Machine-learning estimates, not calculations

compound  theory  remark  result
tetragonal Cu₂ZnSnSe₄ (100)/rhombohedral LiCoO₂ (10-14) interface  surrogate r2SCAN+rVV10  -  work of interfacial separation 0.35 J/m2
tetragonal SrGa₄ (103)/orthorhombic IrGe (011) interface  surrogate r2SCAN+rVV10  -  work of interfacial separation 2.1 J/m2
tetragonal NbPd₃ (001)/orthorhombic Sb₂S₃ (100) interface  surrogate r2SCAN+rVV10  this method failed a lab check: work of separation  work of interfacial separation 2.36 J/m2
orthorhombic SrRuO₃ (010)/CsCl-type NdHg (110) interface  surrogate r2SCAN+rVV10  -  work of interfacial separation 4.09 J/m2
tetragonal TiH₂ (101)/CrB-type TaB (010) interface  surrogate r2SCAN+rVV10  -  work of interfacial separation 3.71 J/m2
P4/mmm Ba2Nb5O9(001) on Pm-3m BaSnO3(110)  surrogate r2SCAN+rVV10  this method failed a lab check: work of separation  work of interfacial separation 2.04 J/m2
cubic SnF₃ (100)/tetragonal Ba₂SnO₄ (001) interface  surrogate r2SCAN+rVV10  -  work of interfacial separation 0.89 J/m2
L12 Ni₃Si (110)/ferroelectric orthorhombic HfO₂ (100) interface  surrogate r2SCAN+rVV10  this method failed a lab check: work of separation  work of interfacial separation 1.91 J/m2
cubic ZrRh₃ (100)/orthorhombic Sb₂S₃ (101) interface  surrogate r2SCAN+rVV10  this method failed a lab check: work of separation  work of interfacial separation 3.09 J/m2
Tl (0001) bonded to Sr-terminated cubic perovskite-type SrVO₃ (001)  surrogate r2SCAN+rVV10  this method has passed no lab check, and failed one on pairs that react  work of separation (WoS) 0.62 J/m2
fcc Pd (110)/trigonal SiO₂ (01-11) interface  surrogate r2SCAN+rVV10  this method failed a lab check: work of separation  work of interfacial separation 1.35 J/m2
Nb (110) bonded to ruthenium diboride-type OsB₂ (110)  surrogate r2SCAN+rVV10  this method has passed no lab check, and failed one on pairs that react  work of separation (WoS) 4.96 J/m2
R-3m RbNdO2(0001) on R-3 MgPSe3(0001)  surrogate r2SCAN+rVV10  -  work of interfacial separation 0.34 J/m2
hexagonal NiAs (10-10)/rutile IrO₂ (100) interface  surrogate r2SCAN+rVV10  -  work of interfacial separation 1.91 J/m2
trigonal CaMg₂N₂ (10-11)/triclinic CaGe₂O₅ (010) interface  surrogate r2SCAN+rVV10  -  work of interfacial separation 0.75 J/m2
tetragonal TiH₂ (101)/hexagonal Mo₂GaC (0001) interface  surrogate r2SCAN+rVV10  -  work of interfacial separation 4.33 J/m2